A fitted model's guesses (not first-principles results)

ML-r2SCAN+rVV10 run on C14H12BrN5O2 (P-1) finished: formation energy from the elements = -0.05 eV per atom
ML-r2SCAN meta-GGA run on La6MgMn7Ni23Si7 (P42/nnm) finished: predicted E_gap = 0.00 eV
ML-r2SCAN+rVV10 with HSE06 band edges run on P42/mnm MoO2(100) on Pnma Sr3GeO(010) (remark: this method failed a lab check) finished: Schottky barrier to the conduction band = 0.91 eV
an ML model of a dielectric-dependent hybrid+SOC run on Y0.5Bi0.5Ga0.25Lu0.75O3/AgTa0.25Nb0.75O3 on CaSnO3(001) (remark: this method failed a lab check) finished: E_v(Y0.5Bi0.5Ga0.25Lu0.75O3) - E_v(AgTa0.25Nb0.75O3) = 0.34 eV
ML-r2SCAN meta-GGA run on AlB10N3O21 (P21), N and B on each other's sites, charge: 0 finished: formation energy of a close antisite pair = 3.92 eV
ML-r2SCAN meta-GGA run on (041) Ag3In2Sn surface (Cmmm) finished: workfunction = 4.22 eV
ML-r2SCAN meta-GGA run on Cd dissolved in Mo at 550 K finished: free energy of grain boundary segregation = -1.01 eV
ML-r2SCAN meta-GGA run on (121) Ir2NiO4 surface (Pnma) finished: surface energy γ = 1.56 J m⁻²
an ML model of a learned potential run on amorphous S81La13Mg6 oxynitride with 33% N finished: ρ = 3.56 g/cm³
ML-r2SCAN meta-GGA run on Al4Ge4Mg3Pt (I4/mmm) finished: compression modulus = 79 GPa
ML-r2SCAN meta-GGA run on Co3Y/a-HfO2, with 7 O/nm² at the interface (remark: a learned potential made the glass) finished: ideal work of separation with unrelaxed surfaces = 3.47 J m⁻²
ML-r2SCAN on a learned potential's paths run on Ir2PrSi (I41/amd), interstitial Ir (Ir_i) diffusion, path: the easiest finished: migration barrier E_m = 0.86 eV
ML-r2SCAN+rVV10 run on (11-20) ordered CdTe0.25S0.75 surface (R3m) finished: surface energy γ = 0.43 J m⁻²
ML-r2SCAN meta-GGA run on Ca2P6Rh3Ru2Sn3 (C2221) finished: predicted E_gap = 0.00 eV
ML-r2SCAN+rVV10 run on glassy C:H (22 at.% H, 2.174 g/cc) (remark: a learned potential made the glass) finished: formation energy relative to the pure elements = 0.36 eV per atom
ML-r2SCAN meta-GGA run on TiTl on amorphous ZrO2 (remark: a learned potential made the glass; this method failed a lab check) finished: WF_eff = 3.80 eV
ML-r2SCAN meta-GGA run on CaIn/a-ZrO2 (remark: a learned potential made the glass) finished: ideal work of separation with unrelaxed surfaces = 2.73 J m⁻²
ML-GGA-PBEsol run on Fe7Co4NiAu4 (P-3) finished: compression modulus = 186 GPa
ML-r2SCAN with HSE06's shift run on amorphous Sb48S45Te7 (remark: a learned potential made the glass; this method failed a lab check) finished: predicted Tauc band gap = 1.03 eV
ML-r2SCAN meta-GGA run on PaPt3 (P63/mmc) finished: electrical resistivity at 300 K = 26.1 μΩ cm
ML-HSE06+SOC run on GaAs0.375Sb0.625/In0.125Al0.875As0.125Sb0.875 interface, pseudomorphic on InAs0.25P0.75(001) (remark: this method failed a lab check) finished: E_c(In0.125Al0.875As0.125Sb0.875) - E_c(GaAs0.375Sb0.625) = 0.41 eV
ML-r2SCAN meta-GGA run on Nb (Im-3m), dilute Co solute finished: ΔH_sol (elemental solute reference) = 0.27 eV
ML-HSE06 hybrid DFT run on Ca2SiTe2S2 (P21/m), (001) surface, from the bulk band edges finished: ionization energy = 4.45 eV
ML-r2SCAN meta-GGA run on Lu3Y/a-SiO2 (remark: a learned potential made the glass; this method failed a lab check) finished: WF_eff = 3.28 eV